Neural-network predictions (not first-principles results).

Task: estimate the ML-r2SCAN result for Sr2SiO4 in Pnma.
Answer: phonon free energy at 1000 K -226 meV/atom

Q: What does ML-r2SCAN give for RbInO2 in R-3m?
A: The phonon free energy at 1000 K is -308 meV/atom.

Q: What does ML-r2SCAN+rVV10 give for Mg2CaZnSe4 in I-42m?
A: The phonon free energy at 1000 K is -408 meV/atom.

Task: estimate the ML-r2SCAN result for Y(RuO3)(OH) in P212121.
Answer: phonon free energy at 1000 K -158 meV/atom

Q: What does ML-r2SCAN give for RuRhGe2 in Immm?
A: The phonon free energy at 1000 K is -381 meV/atom.

Task: estimate the ML-r2SCAN result for In2F3 in C2/m.
Answer: phonon free energy at 1000 K -404 meV/atom

Q: What does ML-r2SCAN+rVV10 give for ordered SnTe0.25Se0.75 in R3m?
A: The phonon free energy at 1000 K is -551 meV/atom.

Task: estimate the ML-r2SCAN result for Ba2Cu2Ga in Immm.
Answer: phonon free energy at 1000 K -549 meV/atom

Task: estimate the ML-r2SCAN result for Cd6SeS2O15 in C2/c.
Answer: phonon free energy at 1000 K -238 meV/atom

Task: estimate the ML-r2SCAN result for RhGe3 in Im-3.
Answer: phonon free energy at 1000 K -399 meV/atom

Task: estimate the ML-r2SCAN+rVV10 result for CsDyMgO3 in Cmcm.
Answer: phonon free energy at 1000 K -293 meV/atom

Q: What does ML-r2SCAN give for ScF3 in Pm-3m?
A: The phonon free energy at 1000 K is -292 meV/atom.

Task: estimate the ML-r2SCAN+U result for CaCu2O4 in P-1.
Answer: phonon free energy at 1000 K -202 meV/atom

Task: estimate the ML-r2SCAN+rVV10 result for ZrSnS6 in Pm.
Answer: phonon free energy at 1000 K -345 meV/atom

Task: estimate the ML-r2SCAN result for Mg2Al2GeB4P10 in Pnma.
Answer: phonon free energy at 1000 K -204 meV/atom

Task: estimate the ML-r2SCAN result for Np(Bi2S6)2 in I4_1/a.
Answer: phonon free energy at 1000 K -421 meV/atom